# Machine-learning estimates for known or invented materials (not first-principles results)

Calculations on Al5Ge2SbTe4 (C2/m, no. 12) with ML-r2SCAN+D4 yield a formation energy of -0.32 eV/atom.